## monolayer Sb2Te3 on Ag(100)
ML-r²SCAN+rVV10 with HSE06 band edges results
remark: this method failed a lab check
electron barrier: -0.30 eV

## Au(111)/1L-SnSe2 contact
ML-r²SCAN+rVV10 with HSE06 band edges results
remark: this method failed a lab check
electron barrier: 0.04 eV

## Ti(11-20)/1L-PtTe2 contact
ML-r²SCAN+rVV10 with HSE06 band edges results
remark: this method failed a lab check
electron barrier: 1.36 eV

## Ti3C2Cl2/1L-WSSe (Se side down) contact
ML-r²SCAN+rVV10 with HSE06 band edges results
remark: this method failed a lab check
electron barrier: 1.35 eV

## monolayer ZrS3 on Sn(100)
ML-r²SCAN+rVV10 with HSE06 band edges results
remark: this method failed a lab check
electron barrier: 0.11 eV

## monolayer SnS2 on TaSe2
ML-r²SCAN+rVV10 with HSE06 band edges results
remark: this method failed a lab check
electron barrier: 0.65 eV

## Co(0001)/1L-SnSe2 contact
ML-r²SCAN+rVV10 with HSE06 band edges results
remark: this method failed a lab check
electron barrier: 0.12 eV

## Mo(100)/1L-WS2 contact
ML-r²SCAN+rVV10 with HSE06 band edges results
remark: this method failed a lab check
electron barrier: 0.70 eV

## Td-MoTe2/1L-InSe contact
ML-r²SCAN+rVV10 with HSE06 band edges results
remark: this method failed a lab check
electron barrier: 0.73 eV

## NbN(100)/1L-WSSe (S side down) contact
ML-r²SCAN+rVV10 with HSE06 band edges results
remark: this method failed a lab check
electron barrier: 0.31 eV

## Td-WTe2/1L-HfS2 contact
ML-r²SCAN+rVV10 with HSE06 band edges results
remark: this method failed a lab check
electron barrier: 0.24 eV

## Pt(100)/1L-ZrSe3 contact
ML-r²SCAN+rVV10 with HSE06 band edges results
remark: this method failed a lab check
electron barrier: 0.27 eV

## monolayer PdSe2 on NbC(100)
ML-r²SCAN+rVV10 with HSE06 band edges results
remark: this method failed a lab check
electron barrier: 0.72 eV

## PtTe/1L-Bi2Te3 contact
ML-r²SCAN+rVV10 with HSE06 band edges results
remark: this method failed a lab check
electron barrier: -0.27 eV

## CoSi2(111)/1L-GeS contact
ML-r²SCAN+rVV10 with HSE06 band edges results
remark: this method failed a lab check
electron barrier: 1.29 eV

## monolayer WSSe (S side down) on Au(110)
ML-r²SCAN+rVV10 with HSE06 band edges results
remark: this method failed a lab check
electron barrier: 0.48 eV

## TiN(100)/1L-PtSe2 contact
ML-r²SCAN+rVV10 with HSE06 band edges results
remark: this method failed a lab check
electron barrier: 0.49 eV

## monolayer MoSe2 on In(101)
ML-r²SCAN+rVV10 with HSE06 band edges results
remark: this method failed a lab check
electron barrier: 0.41 eV

## monolayer SnS2 on Zr(0001)
ML-r²SCAN+rVV10 with HSE06 band edges results
remark: this method failed a lab check
electron barrier: 1.10 eV

## PtTe/1L-BiOBr contact
ML-r²SCAN+rVV10 with HSE06 band edges results
remark: this method failed a lab check
electron barrier: -0.04 eV

## NbN(100)/1L-Bi2Te3 contact
ML-r²SCAN+rVV10 with HSE06 band edges results
remark: this method failed a lab check
electron barrier: -0.89 eV

## Ti2CCl2/1L-MoSSe (S side down) contact
ML-r²SCAN+rVV10 with HSE06 band edges results
remark: this method failed a lab check
electron barrier: 0.38 eV

## monolayer MoSSe (S side down) on Sb(0001)
ML-r²SCAN+rVV10 with HSE06 band edges results
remark: this method failed a lab check
electron barrier: 0.13 eV

## Pb(100)/1L-PtTe2 contact
ML-r²SCAN+rVV10 with HSE06 band edges results
remark: this method failed a lab check
electron barrier: 0.66 eV